Estimates for ideal, clean interfaces

{"compound": "hexagonal NbGe2(0001) on a cubic LaPd3(111) substrate", "method": "ML-estimated r2SCAN+rVV10", "work of separation [J/m²]": 2.65}
{"compound": "cubic SrHg(100) on an orthorhombic Bi2SiO5(100) substrate", "method": "ML-estimated r2SCAN+rVV10", "remark": "this method failed a lab check: work of separation", "work of separation [J/m²]": 2.54}
{"compound": "rhombohedral NiS(02-21) on a cubic V3Sb(110) substrate", "method": "ML-estimated r2SCAN+rVV10", "work of separation [J/m²]": 4.68}
{"compound": "hexagonal MgB2(10-11) on a cubic HgPo(100) substrate", "method": "ML-estimated r2SCAN+rVV10", "work of separation [J/m²]": 1.67}
{"compound": "Im-3m Na(100) on Pm-3m BaNbO3(100)", "method": "ML-estimated r2SCAN+rVV10", "work of separation [J/m²]": 0.99}
{"compound": "Pbcn W2C(101) on R3m InSe(0001)", "method": "ML-estimated r2SCAN+rVV10", "remark": "this method failed a lab check: work of separation", "work of separation [J/m²]": 1.95}
{"compound": "monoclinic ZrTe3(001) on an orthorhombic LaLuO3(100) substrate", "method": "ML-estimated r2SCAN+rVV10", "remark": "this method failed a lab check: work of separation", "work of separation [J/m²]": 0.56}
{"compound": "cubic Ir3Ge7(100) on a cubic GdSb(100) substrate", "method": "ML-estimated r2SCAN+rVV10", "work of separation [J/m²]": 1.73}
{"compound": "cubic YAg(100) on a trigonal Te(10-10) substrate", "method": "ML-estimated r2SCAN+rVV10", "remark": "this method failed a lab check: work of separation", "work of separation [J/m²]": 3.21}
{"compound": "TiN(001) on Mg-terminated KMgF3(001)", "method": "ML-estimated r2SCAN+rVV10", "remark": "this method failed a lab check: a work of adhesion's change between two substrates", "work of separation [J/m²]": 0.58}
{"compound": "tetragonal AcOCl(001) on a cubic MgRh2O4(100) substrate", "method": "ML-estimated r2SCAN+rVV10", "work of separation [J/m²]": 1.65}
{"compound": "cubic CuBr(110) on a cubic ZnAl2O4(110) substrate", "method": "ML-estimated r2SCAN+rVV10", "work of separation [J/m²]": 0.82}
{"compound": "cubic YH2(110) on a tetragonal MgF2(110) substrate", "method": "ML-estimated r2SCAN+rVV10", "remark": "this method failed a lab check: work of separation", "work of separation [J/m²]": 0.96}
{"compound": "cubic Pd3Sn(100) on a cubic ScSb(100) substrate", "method": "ML-estimated r2SCAN+rVV10", "work of separation [J/m²]": 3.05}
{"compound": "tetragonal SnO2(110) on a monoclinic Sc2Si2O7(110) substrate", "method": "ML-estimated r2SCAN+rVV10", "work of separation [J/m²]": 0.93}
{"compound": "P21/c BaO2H2(001) on P41212 TeO2(110)", "method": "ML-estimated r2SCAN+rVV10", "work of separation [J/m²]": 1.03}
{"compound": "Na(110) on Hf-terminated SrHfO3(101)", "method": "ML-estimated r2SCAN+rVV10", "remark": "this method failed a lab check: a work of adhesion's change between two substrates", "work of separation [J/m²]": 0.8}
{"compound": "NiAl(110) on MoB(112)", "method": "ML-estimated r2SCAN+rVV10", "remark": "this method has passed no lab check, and failed one on pairs that react", "work of separation [J/m²]": 3.49}
{"compound": "tetragonal TiAlN2(110) [rock salt (100)] on a tetragonal PdS(001) substrate", "method": "ML-estimated r2SCAN+rVV10", "remark": "this method failed a lab check: work of separation", "work of separation [J/m²]": 1.99}
{"compound": "TaN(11-20) [P-62m] on a cubic LiBr(100) substrate", "method": "ML-estimated r2SCAN+rVV10", "remark": "this method failed a lab check: work of separation", "work of separation [J/m²]": 0.28}
{"compound": "cubic ZrB12(110) on a monoclinic SrBi2O4(100) substrate", "method": "ML-estimated r2SCAN+rVV10", "remark": "this method failed a lab check: work of separation", "work of separation [J/m²]": 0.97}
{"compound": "Cmcm TaB(010) on R-3m PdCoO2(0001)", "method": "ML-estimated r2SCAN+rVV10", "work of separation [J/m²]": 5.84}
{"compound": "P6/mmm NbB2(0001) on Fm-3m ScSe(100)", "method": "ML-estimated r2SCAN+rVV10", "work of separation [J/m²]": 2.82}
{"compound": "hexagonal TiB2(10-11) on an orthorhombic SnS(100) substrate", "method": "ML-estimated r2SCAN+rVV10", "remark": "this method failed a lab check: work of separation", "work of separation [J/m²]": 1.33}
{"compound": "cubic ScS(100) on a cubic HfIr3(110) substrate", "method": "ML-estimated r2SCAN+rVV10", "work of separation [J/m²]": 3.07}
{"compound": "cubic Ag(110) on a tetragonal GeO2(101) substrate", "method": "ML-estimated r2SCAN+rVV10", "remark": "this method failed a lab check: work of separation", "work of separation [J/m²]": 1}
{"compound": "cubic TiRe(110) on a cubic Nb3Pt(110) substrate", "method": "ML-estimated r2SCAN+rVV10", "work of separation [J/m²]": 5}
{"compound": "tetragonal TiH2(101) on a tetragonal Hf2Ge(101) substrate", "method": "ML-estimated r2SCAN+rVV10", "work of separation [J/m²]": 2.32}
{"compound": "orthorhombic CuSe2(010) on a cubic K3OI(100) substrate", "method": "ML-estimated r2SCAN+rVV10", "remark": "this method failed a lab check: work of separation", "work of separation [J/m²]": 0.87}
{"compound": "cubic Pt(111) on a tetragonal CrO2(110) substrate", "method": "ML-estimated r2SCAN+rVV10", "work of separation [J/m²]": 1.55}
{"compound": "tetragonal NbPd3(001) on a rhombohedral MgTiO3(10-14) substrate", "method": "ML-estimated r2SCAN+rVV10", "remark": "this method failed a lab check: work of separation", "work of separation [J/m²]": 1.84}
{"compound": "Pnma PdGe(111) on Pmmn Cu3Sn(021)", "method": "ML-estimated r2SCAN+rVV10", "work of separation [J/m²]": 2.25}